| compound | symmetry | method | electron-phonon resistivity at 300 K [μΩ cm] |
|---|---|---|---|
| tetragonal KLi₂CaZnAu₄ | P4₂/mnm | ML-r2SCAN | 23.3 |
| hexagonal TiIr₃B₂ | P6/mmm | ML-r2SCAN | 49 |
| triclinic Pd₅Pt₅Au₂ | P-1 | ML-r2SCAN | 16.5 |
| orthorhombic Sr₃Ag₄Ge₄ | Immm | ML-r2SCAN | 31.7 |
| Nb3Ir5 | Pbcm | ML-r2SCAN | 63 |
| VFeNiGa | F-43m | ML-r2SCAN | 50 |
| orthorhombic ordered TiAl₀.₆In₀.₄Ag₂C₈ | Pmmm | ML-PBEsol | 11.0 |
| tetragonal CoRuIr₂ | P4/mmm | ML-r2SCAN | 11.8 |
| monoclinic FeSb₄ | C2/m | ML-PBEsol+SOC | 64 |
| tetragonal GdCoSn₄SbRu₄ | I-42m | ML-r2SCAN | 54 |
| monoclinic Sr₇LaInGe₇Pt₉ | C2/m | ML-r2SCAN | 59 |
| monoclinic TiW₂N₃ | C2/m | ML-r2SCAN | 44.9 |
| orthorhombic CrCo₅Ir₆ | Immm | ML-r2SCAN | 23.2 |
| rhombohedral La₂IrAl₃ | R-3m | ML-r2SCAN | 45.2 |
| ScPtMg | P-62m | ML-r2SCAN | 60 |
| cubic EuRh₂ | Fd-3m | ML-PBEsol | 29.6 |